Q: What does ML-r2SCAN+rVV10 give for Pd(100)/1L SnO?
A: The unrelaxed work of separation is 2.52 J/m².

Q: What does ML-r2SCAN+rVV10 with HSE06 band edges give for CdZnTe2(100) [P-4m2] [zincblende (110)] with a CuInSe2(110) [I-42d] overlayer?
A: The valence offset (film less substrate) is 0.01 eV.

Task: estimate the ML-r²SCAN result for amorphous Hf72Ti18Si10 oxide (remark: a learned potential made the glass).
Answer: static dielectric constant 18.3

Q: What does ML-r2SCAN with HSE06's shift give for amorphous In-Sn-Y-Hf-O (cation ratio In:Sn:Y:Hf = 36:29:20:15) (remark: a learned potential made the glass; this method failed a lab check)?
A: The estimated Tauc gap is 3.16 eV.

Task: estimate the ML-r²SCAN result for the (110) surface of Mg2VNi3Sb3 (magnesium vanadium nickel antimonide) in Cc, monoclinic.
Answer: surface energy 1.29 J/m²

Q: What does ML-r2SCAN+rVV10 give for Ta(111) [Im-3m] on top of Ba2TiSi2O8(110) [P4bm], fit 2 (remark: this method failed a lab check)?
A: The work of separation is 1.80 J/m².

Q: What does ML-r²SCAN give for Co9Ge2Si (121) in Immm, orthorhombic?
A: The surface energy is 1.80 J/m².

Q: What does an ML model of a learned potential give for amorphous Al56Mg36Ti8 oxide?
A: The density is 2.96 g/cm³.